Estimates from a network trained on simulations for real and hypothetical materials (not simulated directly).

With ML-r2SCAN+rVV10, we obtain for amorphous Zn85Si15 oxide (remark: a learned potential made the glass) a formation energy of -1.85 eV/atom. Calculations on YF3(101) covered by ZnO2H2(001) with ML-r2SCAN+rVV10 with HSE06 band edges yield a valence offset (film less substrate) of 2.81 eV. Calculations on a F vacancy in Ca3NF3 in P21/m with ML-HSE06 (remark: further charges may be stable) yield a transition level above valence band (+1/0) of 1.88 eV. With ML-r2SCAN, we obtain for NaBa2InO4 in P4/mmm (T/K = 300) an isotopically pure lattice thermal conductivity of 2.66 W/(m K). With ML-r2SCAN with HSE06's shift, we obtain for amorphous gallium-germanium-selenium (12 at.% Ga, 29 at.% Ge and 59 at.% Se) (remark: a learned potential made the glass; this method failed a lab check) a predicted Tauc gap of 1.39 eV. Calculations on amorphous P5Se71Te24 with ML-r2SCAN+rVV10 (remark: a learned potential made the glass) yield a density of 4.59 g/cm³. With ML-HSE06+SOC, we obtain for the junction between In0.9375Al0.0625As0.875Sb0.125 and In0.1875Al0.8125As0.125Sb0.875 on GaSb(001) (remark: this method failed a lab check) an electron barrier from the first layer into the second of 1.33 eV. With ML-HSE06+SOC, we obtain for Al0.5Ga0.5As/In0.125Al0.375Ga0.5As0.4375P0.5625 on AlAs0.5P0.5(001) (remark: this method failed a lab check) a hole barrier from the first layer into the second of 0.23 eV.